Machine-learning estimates, not calculations

According to ML-r2SCAN+rVV10, YGa2(0001) (P6/mmm) deposited on CuI(11-20) (P63mc) (remark: this method failed a lab check: work of separation) has an interfacial work of separation of 1.56 J m-2.
According to ML-r2SCAN+rVV10, Pnma IrSi(101) on P63/mmc Cd(10-10) has an interfacial work of separation of 1.84 J m-2.
According to ML-r2SCAN+rVV10, an Y(0001) coating on Si-terminated W5Si3(110) (remark: this method has passed no lab check, and failed one on pairs that react) has an interfacial work of separation of 3.09 J m-2.
At the ML-r2SCAN+rVV10 level, CaAg(010) (Cmcm) deposited on Li3Sb(110) (Fm-3m) (remark: this method failed a lab check: work of separation) shows an interfacial work of separation of 0.96 J m-2.